At the ML-r2SCAN shifted to the HSE06 gap+SOC level, LuOAt (P4/nmm) shows a zero-frequency electronic refractive index of 2.33. At the ML-r2SCAN shifted to the HSE06 gap level, Cs$_2$Sr$_2$PuMoO$_7$ (#18) shows a zero-frequency electronic refractive index of 2.05.